Surrogate-model predictions

Within ML-predicted r²SCAN, diffusion of interstitial barium in SnO2 (tin(IV) oxide) (space group P4_2/mnm) (rutile, 2+ charge state) is found to have a migration barrier of 1.34 eV.
Ag on Al's site next to interstitial Li in wurtzite AlN (space group P63mc) was studied in surrogate HSE06 (remark: shallow levels aren't counted), where its E(0/-) - E_VBM equals 1.64 eV.